C16H13NO2S in Cc, v_O⁰, at the O-rich extreme
functional: ML-r²SCAN
defect formation enthalpy ΔHf: 2.50 eV

Ga2Ti2C3 in C2/m, neutral C vacancy, C-rich
functional: ML-r²SCAN
defect formation enthalpy ΔHf: 0.68 eV

Sb2S3 in Cmc21, v_Sb⁰, at the Sb-rich extreme
functional: ML-r2SCAN+rVV10
defect formation enthalpy ΔHf: 1.96 eV

PbTiO4 in P21212, v_Ti⁰, at the Ti-rich extreme
functional: ML-r²SCAN
defect formation enthalpy ΔHf: 14.13 eV

Bi6Ti3WO18 in P1, neutral Ti vacancy, Ti-rich
functional: ML-r²SCAN
defect formation enthalpy ΔHf: 12.56 eV

Ag3SbTe4 in I-42m, v_Te⁰, at the Te-rich extreme
functional: ML-r2SCAN+rVV10
defect formation enthalpy ΔHf: 0.87 eV

CdGa30P30S in R3, v_Ga⁰, at the Ga-rich extreme
functional: ML-r²SCAN
defect formation enthalpy ΔHf: 4.21 eV

SrNiScSe3 in Cmcm, neutral Se vacancy, Se-rich
functional: ML-r²SCAN
defect formation enthalpy ΔHf: 3.01 eV

Mn2Cr4GaBi4Ir in P4/mmm, v_Mn⁰, at the Mn-rich extreme
functional: ML-r²SCAN
defect formation enthalpy ΔHf: 0.36 eV

Fe2GaAs3O12 in P63/m, v_Fe⁰, at the Fe-rich extreme
functional: ML-r2SCAN+U
defect formation enthalpy ΔHf: 9.37 eV

Ca2CdS3 in Pnma, v_S⁰, at the S-rich extreme
functional: ML-r2SCAN+rVV10
defect formation enthalpy ΔHf: 3.02 eV

SmInTe3 in R3m, v_Te⁰, at the Te-rich extreme
functional: ML-r2SCAN+rVV10
defect formation enthalpy ΔHf: 1.75 eV